Rough figures, taken from calculations and perturbed at random.

For reference, the approximate r2SCAN+rVV10 with HSE06 band edges hole barrier from As2Te3 into HfGeTe4 for monoclinic As2Te3(001)/orthorhombic HfGeTe4(010) is -0.09 eV.
For Cm ScAl3N4(010) [wurtzite (11-20)] on R-3m Al4C3(0001), we find the approximate r2SCAN+rVV10 with HSE06 band edges hole barrier from ScAl3N4 into Al4C3 to be -1.14 eV.
Note that the approximate r2SCAN+rVV10 with HSE06 band edges hole barrier from HfSe3 into InN for P21/m HfSe3(101) on P63mc InN(10-10) is 1.21 eV.
Approximate r2SCAN+rVV10 with HSE06 band edges puts the hole barrier from Li3As into HgF2 for hexagonal Li3As(0001)/fluorite-type HgF2(111) at about 2.57 eV.
In this work, the hole barrier from SrCu2O2 into BeTe for I41/amd SrCu2O2(100) on F-43m BeTe(110) at the approximate r2SCAN+rVV10 with HSE06 band edges level is about 0.09 eV.
The value we adopt for the approximate r2SCAN+rVV10 with HSE06 band edges hole barrier from ZrSiO4 into Ba5Sb4 of zircon-type ZrSiO4(110)/orthorhombic Ba5Sb4(001) is -5.61 eV.
Turning to tetragonal MgF2(100)/orthorhombic InI(010), the approximate r2SCAN+rVV10 with HSE06 band edges hole barrier from MgF2 into InI amounts to -7.74 eV.
The approximate r2SCAN+rVV10 with HSE06 band edges number for the hole barrier from Sr3Ti2O7 into BaTe of tetragonal Sr3Ti2O7(001)/cubic BaTe(100) is -1.4 eV.
Modelling tetragonal CdSnAs2(100)/orthorhombic PdSe2(001) with approximate r2SCAN+rVV10 with HSE06 band edges, one finds that the hole barrier from CdSnAs2 into PdSe2 is 0.39 eV.
When cubic ZrO2(110)/sillenite Bi12SiO20(110) is treated with approximate r2SCAN+rVV10 with HSE06 band edges, the hole barrier from ZrO2 into Bi12SiO20 is -0.97 eV.
Entry for trigonal Ge2As2Te5(0001)/zircon-type CaCrO4(100): approximate r2SCAN+rVV10 with HSE06 band edges hole barrier from Ge2As2Te5 into CaCrO4 = about 3.41 eV.
We consider trigonal BaSb2O6(11-20)/orthorhombic PbO(100), for which the approximate r2SCAN+rVV10 with HSE06 band edges hole barrier from BaSb2O6 into PbO is about -2.59 eV.
Based on approximate r2SCAN+rVV10 with HSE06 band edges, the hole barrier from InGaP2 into HfS2 for tetragonal InGaP2(100) [zincblende (110)]/trigonal HfS2(0001) is estimated at 0.91 eV.
